Properties predicted by machine learning for possibly hypothetical materials

1. ScAgCaSe3 (#11), Ca-site vacancy, Δμ at the growth limit of lowest defect ΔHf: ML-r2SCAN with HSE06 band edges (remark: further charges may be stable) defect formation enthalpy with the Fermi energy at midgap -0.11 eV
2. β-AlGaO3/β-Al0.75Ga1.25O3 interface grown on β-Al0.5Ga1.5O3(−201): an ML model of a dielectric-dependent hybrid+SOC (remark: this method failed a lab check) conduction band offset ΔEc (positive if lower in β-AlGaO3) -0.26 eV
3. Ni2Cr2As (I4/mmm), (112) surface: ML-r2SCAN surface energy σ 1.45 J/m2
4. Ga8Ag3Ca3(100) surface (#71): ML-r2SCAN work function φ 4.01 eV
5. Ag3Te(111) surface (#63): ML-r2SCAN+rVV10 work function φ 4.61 eV
6. BaVO6P(001) surface (#14): ML-r2SCAN surface energy σ 0.53 J/m2
7. Ag(111) on top of HfSi2(101) (C49 type): ML-r2SCAN+rVV10 (remark: this method failed a lab check) W_sep 2.11 J/m2
8. amorphous Si0.52Ti0.48O2: ML-r2SCAN+rVV10 (remark: a learned potential made the glass) formation energy per atom -3.09 eV/atom
9. Fe8ThYb7O24 (#6), neutral O-site vacancy, O-rich conditions: ML-r2SCAN formation energy 3.05 eV
10. Ca2AsN3 (#36): ML-r2SCAN electronic part of the relative permittivity (εel) 4.77
11. amorphous W0.71Zr0.29O2.71: ML-r2SCAN (remark: a learned potential made the glass) static dielectric constant ε0 12.0
12. monolayer GaTe on ZrSiSe: ML-r2SCAN+rVV10 with HSE06 band edges (remark: this method failed a lab check) electron Schottky barrier 1.33 eV